ML-r²SCAN+rVV10 gives a tetragonal BaHCl(101)/cubic SiGe(110) junction (remark: this method failed a lab check) a work of separation (WoS) of 0.8 J/m^2. ML-rev-vdW-DF2 predicts that Se2V5 in No. 139 has a predicted band gap of 0.0 eV. ML-HSE06 predicts that OSSi2Te2 in No. 146 has a predicted band gap of 2.4 eV. ML-r²SCAN+rVV10 gives MgSb2Sn2 in No. 166 a predicted band gap of 0.0 eV. ML-r²SCAN and r²SCAN+rVV10 gives Li2S12W5 in No. 3 a static dielectric constant ε0 of 10. ML-r²SCAN with HSE06's shift predicts that a-Zr15.9Sc7.3Hf6.2Si5.2O65.5 (remark: a learned potential made the glass; this method failed a lab check) has a predicted Eg (Tauc) of 5.3 eV. ML-r2SCAN gives the (01-18) face of CeCo4Mn in No. 166 a surface formation energy of 1.8 J/m^2. ML-r²SCAN with HSE06 band edges predicts that a Mg dopant on a Li site (Mg(Li)) in BaLiO9P3 in No. 19 (in the growth limit that most favours this defect) (remark: further charges may be stable) has a formation energy (EF = Eg/2) of 0.4 eV. ML-r²SCAN+rVV10 gives the (11-20) face of PoSeTe in No. 156 a surface formation energy of 0.5 J/m^2. ML-r²SCAN+rVV10 gives C30H22N2P6 in P-1 an electron effective mass m* of 4 m0. ML-r2SCAN predicts that Se4TiTl4 in No. 25 has a predicted band gap of 1.9 eV. ML-r²SCAN+U gives MgO6TaV2 in No. 1 a heat of formation of -2.8 eV/atom.